Estimates, from a fitted model

Columns: ML-estimated band gap [electron volts]; ML-estimated thermal conductivity [W/(m K)]; ML-estimated formation enthalpy per atom [eV/atom]; ML-estimated bulk modulus [GPa]
HoTe13 is 0.27, 4.7, -0.21, 27.1
monoclinic NdCa4Cl3O10 (space group Cm) is 5.6, 1.6, -2.03, 57
K3PO4 is 6.1, 1.6, -2.52, 38.9
AlGa4SbAs4 is 1.3, 7.4, -0.40, 71
In3Sb2P is 0.33, 5.5, -0.20, 55
HgRb2S2 is 3.1, 0.9, -0.97, 18.6
CaFeO4Pr is 2.3, 4.0, -2.93, 142
MoS1.86Te0.14 is 1.7, 29, -0.91, 58
hexagonal BN0.9828Cl0.0172 (space group P-6m2) is 6.1, 240, -1.32, 71
Sr2Rb2S3O12 is 7.4, 1.1, -2.32, 37.6
Ba0.71Cd0.29S is 3.1, 1.2, -1.95, 46.6
cubic AlP0.05N0.95 (space group F-43m) is 4.9, 51, -1.56, 200
orthorhombic Pt3ZrRb2Se6 (space group Fmmm) is 1.2, 1.2, -0.90, 26.5
ScLi3Cs2O4 is 4.9, 1.5, -2.35, 47.5
LuCdBrO2 is 3.8, 3.3, -2.50, 76
GaSe2 is 2.0, 2.1, -0.61, 29.6
Rb0.96K0.04F is 10.0, 1.6, -2.88, 27.7
Dy2Cs3Cl9 is 6.6, 0.70, -2.57, 17.9
cubic K0.75Na1.25MoO4 (space group Fd-3m) is 4.6, 2.4, -2.20, 42.0
FeCs10Sb6F31 is 2.9, 0.68, -2.72, 17.4
tetragonal Li2MgGeS4 (space group I-42m) is 3.4, 4.6, -1.22, 44.9
CsIn4.25Ga0.75S8 is 2.6, 1.1, -0.91, 33.8
Zn0.79Hg0.21Se is 1.5, 1.8, -0.71, 61
CuRuCO is 1.5, 9, -0.36, 125